Task: estimate the ML-HSE06 with spin-orbit coupling where it matters, averaged at 300 K, over all directions result for ZnIn4P4S (space group R3m, #160) (carriers: holes).
Answer: avg. m_h* at the HSE06 level 0.53 m_e

Task: estimate the ML-r2SCAN+U result for LuV4O9 (space group P4/n, #85).
Answer: m_h* 16.9 m_e